Estimates, from a fitted model

# ML-estimated band gap [eV]; ML-estimated Young's modulus [GPa]; ML-estimated Debye temperature Θ_D [K]
SnB4Se7: 2.30 61 259
SnH5CI1.4Br1.6N2: 1.93 14 152
Ce4Si2Se2.99Rh0.01O7: 2.63 130 344
NiSi2O2N2: 3.46 200 659
Cs2SnAs0.02P3.98O13: 5.64 64 355
Li0.95Au0.05MgAs: 1.39 80 391
LiDy3GeS7: 2.70 90 297
Cl3N: 3.74 11 160
NaNd2TaO6: 4.46 140 385
Tl6TeI3.5F0.5: 1.66 21 97.8
MgTi2Cr2O10: 1.63 130 525
Ba3Co2O6: 1.04 110 303
Ta11Zn5O30: 3.90 200 417
Al2Ba3Se6: 3.00 44 191
Cs2GeI2Cl2: 2.51 17 126
HgP4: 0.81 65 249
As0.16SiCdP1.84: 2.12 100 352
ZnTe2: 1.11 58 210
Yb2Sb2Ir4O15: 1.04 210 404
CdYRbSe3: 2.53 41 184
Be1.674FH2.447Zn0.05: 6.75 42 537
EuScO2.94Se0.06: 3.30 200 471
NaHgAs3S6: 2.11 31 188
K2Si3H3O4N3: 5.95 79 497